crystal & theory & minimum distance across the interface d$_{min}$ [Å] \\
\hline
Re(10$\bar{1}$0)/BaSnO$_3$(100) interface & ML-r2SCAN+rVV10 & 2.03 \\
CaAl$_4$O$_7$(100)/TiSi$_2$(010) [Fddd] interface & ML-r2SCAN+rVV10 & 1.80 \\
Fm-3m NiSi2(110) on P21/c TaON(100) & ML-r2SCAN+rVV10 & 1.74 \\
WC(10$\bar{1}$0)/Ta(110) interface & ML-r2SCAN+rVV10 & 2.10 \\
InGaO$_3$(11$\bar{2}$0)/NaCl(100) interface & ML-r2SCAN+rVV10 & 2.34 \\
P-3c1 Mg4Nb2O9(0001) on I-43d Sc4C3(100) & ML-r2SCAN+rVV10 & 2.03 \\
SrMg$_2$Sb$_2$(10$\bar{1}$1)/Ca$_4$P$_2$O(001) interface & ML-r2SCAN+rVV10 & 2.61 \\
Zn(0001)/Hf(10$\bar{1}$0) interface & ML-r2SCAN+rVV10 & 2.77 \\
CaF$_2$(110)/Cs$_2$O(10$\bar{1}$4) interface & ML-r2SCAN+rVV10 & 2.20 \\
InP(111)B/FeGa$_3$(001) interface & ML-r2SCAN+rVV10 & 2.29 \\
Pm-3m Pd3Sn(100) on Pn-3m Cu2O(110), fit 2 & ML-r2SCAN+rVV10 & 2.24 \\
Ar(110)/CuBSe$_2$(110) interface & ML-r2SCAN+rVV10 & 3.66 \\
Pmc21 AlInN2(100) [wurtzite (11-20)] on I41/amd YVO4(100) & ML-r2SCAN+rVV10 & 1.82 \\
TaB$_2$(0001)/YB$_6$(111) interface & ML-r2SCAN+rVV10 & 2.24 \\
RuAl(100)/Th$_2$N$_2$Te(103) interface & ML-r2SCAN+rVV10 & 1.99 \\
BiInO$_3$(010)/MgS(100) interface, coincidence cell 2 & ML-r2SCAN+rVV10 & 1.99 \\
ZrAl$_3$(001)/AlGaAs$_2$(100) [zincblende (110)] interface & ML-r2SCAN+rVV10 & 2.59 \\
V(110)/MnPt(110) interface & ML-r2SCAN+rVV10 & 2.52 \\
I-42m Cu2CdGeSe4(001) on R-3c Ga2O3(0001) & ML-r2SCAN+rVV10 & 2.07 \\
Hf$_3$Ge(100)/Pb$_2$ZrTiO$_6$(100) [perovskite (110)] interface & ML-r2SCAN+rVV10 & 2.01 \\
VRh$_3$(100)/KCl(100) interface & ML-r2SCAN+rVV10 & 2.53 \\
LaNbO$_4$(010)/hexagonal CuI(0001)B interface, coincidence cell 2 & ML-r2SCAN+rVV10 & 1.99 \\
RuGe(110)/InGaP$_2$(100) [zincblende (110)] interface & ML-r2SCAN+rVV10 & 2.23 \\
Au(100)/Ag$_3$PS$_4$(010) interface & ML-r2SCAN+rVV10 & 2.49 \\